Surrogate-model predictions for known or invented materials (not simulated directly)

- amorphous Al80Ba20 oxide: ML-r2SCAN with HSE06's shift (remark: a learned potential made the glass; this method failed a lab check) estimated optical band gap (Tauc) 5.58 eV
- amorphous Si70Y27Mg3 oxynitride with 30% N: ML-r2SCAN with HSE06's shift (remark: a learned potential made the glass; this method failed a lab check) estimated optical band gap (Tauc) 5.02 eV